PrW3 [R-3], neutral W vacancy, W-rich by ML-DFT (r2SCAN) (remark: 4f moments left out) -> net moment change -0.01 Bohr magnetons
post-perovskite calcium iridate, neutral O monovacancy, O-rich by ML-DFT (r2SCAN) -> net moment change 0.04 Bohr magnetons
Mg2Ta2Nb2InPt2 [I-4m2], neutral Mg vacancy, Mg-rich by ML-DFT (r2SCAN) -> net moment change 0.00 Bohr magnetons
La2Y4Ge3O2 [I4/mmm], neutral La monovacancy, La-rich by ML-DFT (r2SCAN) -> net moment change -1.85 Bohr magnetons
Ca3MoN4 [C2/c], neutral N monovacancy, N-rich by ML-DFT (r2SCAN) -> net moment change 1.04 Bohr magnetons
MgRaSe2 [I-42d], neutral Mg monovacancy, Mg-rich by ML-r²SCAN+rVV10 -> net moment change 0.09 Bohr magnetons
Ta6Co3PtC2N2 [P-6m2], neutral Pt monovacancy, Pt-rich by ML-DFT (r2SCAN) -> net moment change 0.03 Bohr magnetons
LiCa4B3N6 [Im-3m], neutral Li monovacancy, Li-rich by ML-DFT (r2SCAN) -> net moment change 0.70 Bohr magnetons
RaZrO3 [Pm-3m], neutral O monovacancy, O-rich by ML-DFT (r2SCAN) -> net moment change 0.00 Bohr magnetons
BaScIr2Rh [P21/m], neutral Rh vacancy, Rh-rich by ML-DFT (r2SCAN) -> net moment change -0.01 Bohr magnetons
LaYPd2Al2 [Pna21], neutral Y monovacancy, Y-rich by ML-DFT (r2SCAN) -> net moment change 0.00 Bohr magnetons
Ba3YN [Pm-3m], neutral N monovacancy, N-rich by ML-DFT (r2SCAN) -> net moment change 0.00 Bohr magnetons
Y2CdSe4 [Fd-3m], neutral Se monovacancy, Se-rich by ML-r²SCAN+rVV10 -> net moment change 0.00 Bohr magnetons
CaMgSn2S6 [P-1], neutral S vacancy, S-rich by ML-DFT (r2SCAN) -> net moment change 0.00 Bohr magnetons
CrTi2 [P6222], neutral Cr vacancy, Cr-rich by ML-DFT (r2SCAN) -> net moment change 2.71 Bohr magnetons
cadmium ferrite (CdFe2O4) [P21/c], neutral Fe monovacancy, Fe-rich by ML-DFT (r2SCAN) -> net moment change 2.71 Bohr magnetons
LaNiSb2 [P4/nmm], neutral Ni monovacancy, Ni-rich by ML-r²SCAN+rVV10 -> net moment change 0.01 Bohr magnetons
PaBi [Fm-3m], neutral Bi monovacancy, Bi-rich by ML-r²SCAN+rVV10 -> net moment change 0.71 Bohr magnetons
Sr16GeSi7O32 [P1], neutral Si monovacancy, Si-rich by ML-r²SCAN+U -> net moment change 0.01 Bohr magnetons
Ba2RuO4 [P21/c], neutral Ba vacancy, Ba-rich by ML-DFT (r2SCAN) -> net moment change 0.99 Bohr magnetons
Ru2NbCu [Fm-3m], neutral Ru monovacancy, Ru-rich by ML-DFT (r2SCAN) -> net moment change 0.00 Bohr magnetons
nickel(II) fluoride (NiF2) [P42/mnm], neutral F monovacancy, F-rich by ML-r²SCAN+U -> net moment change 0.98 Bohr magnetons
KLa3TiInTe4S7 [P63], neutral Ti monovacancy, Ti-rich by ML-DFT (r2SCAN) -> net moment change -0.27 Bohr magnetons
Zr3AsO [Cm], neutral Zr monovacancy, Zr-rich by ML-DFT (r2SCAN) -> net moment change 0.00 Bohr magnetons
Sc2TiGa13Co2NiIr [Cmmm], neutral Ir monovacancy, Ir-rich by ML-DFT (r2SCAN) -> net moment change 0.00 Bohr magnetons
BaNi2Al9 [P6/mmm], neutral Ni monovacancy, Ni-rich by ML-DFT (r2SCAN) -> net moment change 0.00 Bohr magnetons
ZnGaPS [R3m], neutral P monovacancy, P-rich by ML-r²SCAN+rVV10 -> net moment change 0.97 Bohr magnetons
Ca3La3TiMnO12 [C2], neutral La monovacancy, La-rich by ML-DFT (r2SCAN) -> net moment change -0.49 Bohr magnetons
FeRh3 [P4/mmm], neutral Rh monovacancy, Rh-rich by ML-DFT (r2SCAN) -> net moment change 0.11 Bohr magnetons
koechlinite (Bi2MoO6), neutral O monovacancy, O-rich by ML-DFT (r2SCAN) -> net moment change 0.01 Bohr magnetons
Ti5B6 [Cmmm], neutral B vacancy, B-rich by ML-DFT (r2SCAN) -> net moment change 0.00 Bohr magnetons
Ca2Ti13O22 [P21], neutral O monovacancy, O-rich by ML-r²SCAN+U -> net moment change 0.01 Bohr magnetons